Surrogate-model predictions

Formula; Symmetry; Case; Method; Remark; Result
zinc-blende GaP; -; Y at a site normally held by Ga in the first coordination shell of one S atom in place of a host P atom; surrogate HSE06; -; E_B (neutral) 0.24 eV
cubic InP; F-43m; empty P lattice site paired with an extra K atom between lattice sites at nearest-neighbour distance; ML-HSE06; -; complex binding energy, v_P(+1) + K_i(+1) → v_P–K_i(+2) 0.16 eV
monoclinic HfO2; P21/c; O_i defect immediately neighbouring Be at an interstitial site; ML-estimated HSE06; -; pair binding energy (Be_i(+2) + O_i(+1) → Be_i–O_i(+3)) -0.38 eV
3C-SiC; -; N interstitial carrying total charge -1; ML-estimated r2SCAN; -; migration enthalpy 2.34 eV
InGaZnO4; P2/m; Nb on Zn's site next to Sc on Zn's site, an ordered alloy; ML-HSE06; -; binding energy with the Fermi level at the valence band's top -0.69 eV
wurtzite GaN; -; complex of interstitial F and C at a site normally held by Ga at nearest-neighbour separation; ML-HSE06; -; binding energy when E_F lies at mid-gap 1.48 eV
rutile TiO2; -; nearest-neighbor pair of an extra, interstitial Cr atom and a vacant Ti site; ML-predicted HSE06; -; E_B (neutral) 5.47 eV
m-ZrO2; -; P on the O sublattice and Cl substituting for O side by side; ML-predicted HSE06; -; energy gain upon Cl_O(+1) + P_O(+3) → Cl_O–P_O(+4) 0.29 eV
silicon; -; Y_Si-Cr_i complex; ML-predicted HSE06; shallow levels aren't counted; energy of the +1/0 transition above the valence band top 0.54 eV
HfSiO4; I41/amd; N_i interstitial paired with a Ni_i interstitial; ML-estimated HSE06; shallow levels aren't counted; (+5/+4) level measured from the valence band maximum 0.25 eV
alpha-Al2O3; -; complex formed by a C-for-Al substitution and vanadium at an interstitial site; ML-estimated HSE06; -; binding energy of the complex for C_Al[−2] + vanadium_i[+1] -> (C_Al–vanadium_i)[−1] (positive if bound) 4.86 eV
wurtzite AlN; P63mc; 1NN complex of As on the N sublattice with a single Mn atom replacing Al; ML-predicted HSE06; -; binding energy of the pair in charge state -1 0.32 eV